Machine-learning estimates, not calculations

{"compound": "diamond cubic elemental silicon", "system": "interstitial vanadium atom next to substitutional zinc", "method": "estimated DFT-HSE06", "remark": "shallow levels aren't counted", "(0/+1) charge transition level above the VBM [eV]": 0.44}
{"compound": "4H-SiC", "system": "Te substituting for C and Se at a site normally held by C on neighbouring sites", "method": "surrogate HSE06", "remark": "shallow levels aren't counted", "+4/+2 thermodynamic level (from VBM) [eV]": 1.57}
{"compound": "rhombohedral LaAlO3", "system": "nearest-neighbour pair of one B atom in place of a host Al atom and the Ag_La substitutional defect", "method": "ML-estimated HSE06", "remark": "shallow levels aren't counted", "+1/0 thermodynamic level (from VBM) [eV]": 0.66}
{"compound": "m-ZrO2", "system": "complex of substitutional Sr on the Zr site and the Cu_i defect at nearest-neighbour separation", "method": "ML-estimated HSE06", "remark": "shallow levels aren't counted", "transition level above valence band (0/-1) [eV]": 2.78}
{"compound": "rutile GeO2", "system": "P on O's site next to interstitial Li", "method": "surrogate HSE06", "remark": "shallow levels aren't counted", "position of the +6/+4 level above the VBM [eV]": 0.62}
{"compound": "wurtzite GaN", "system": "interstitial C atom directly beside Na substituting for Ga", "method": "surrogate HSE06", "remark": "shallow levels aren't counted", "+2/+1 thermodynamic level (from VBM) [eV]": 0.36}
{"compound": "alpha-Al2O3", "system": "substitutional Zr on the Al site as a nearest neighbour of substitutional Y on the Al site", "method": "ML-predicted HSE06", "remark": "shallow levels aren't counted", "ε(-1/-2) above the valence band maximum [eV]": 7.88}
{"compound": "hexagonal La2O3", "space_group": "P-3m1", "system": "nearest-neighbor pair of an O_i interstitial and Sn in place of one La atom", "method": "ML-predicted HSE06", "remark": "shallow levels aren't counted", "ε(-1/-3) − E_V [eV]": 3.83}
{"compound": "h-BN", "space_group": "P63/mmc", "system": "substitutional W on the B sublattice next to a H interstitial", "method": "ML-HSE06", "remark": "shallow levels aren't counted", "energy of the +2/+1 transition above the valence band top [eV]": 1.62}
{"compound": "monoclinic HfO2", "system": "nearest-neighbor pair of interstitial hafnium and a Be_i interstitial", "method": "ML-predicted HSE06", "remark": "shallow levels aren't counted", "E(+6/+4) − E_VBM [eV]": 3.06}
{"compound": "SiGe, ordered as zinc blende (the real alloy is random)", "system": "Be_Si substitution paired with the silicon vacancy", "method": "estimated HSE06", "remark": "shallow levels aren't counted", "ε(-2/-3) − E_V [eV]": 0.88}
{"compound": "bulk 2H-MoS2", "system": "B_Mo-O_S complex", "method": "estimated HSE06", "remark": "shallow levels aren't counted", "transition level above valence band (-2/-3) [eV]": 1.21}
{"compound": "beta-Ga2O3", "space_group": "C2/m", "system": "nearest-neighbour pair of Ca substituting for Ga and one Si atom in place of a host Ga atom", "method": "ML-estimated HSE06", "remark": "shallow levels aren't counted", "+1/0 charge-state transition energy above the VBM [eV]": 0.53}
{"compound": "cubic Sc2O3", "space_group": "Ia-3", "system": "Sn at a site normally held by Sc with W occupying one Sc site as its nearest neighbour", "method": "ML-estimated HSE06", "remark": "shallow levels aren't counted", "thermodynamic charge transition level (-2/-3) from the valence band [eV]": 5.63}
{"compound": "cubic diamond (C)", "system": "C monovacancy adjacent to Ge on the C sublattice", "method": "surrogate HSE06", "remark": "shallow levels aren't counted", "-1/-2 charge-state transition energy above the VBM [eV]": 3.04}
{"compound": "InGaZnO4", "space_group": "P2/m", "system": "Be at a site normally held by Zn next to substitutional K on the Zn site, an ordered alloy", "method": "ML-estimated HSE06", "remark": "shallow levels aren't counted", "thermodynamic charge transition level (+2/+1) from the valence band [eV]": 0.11}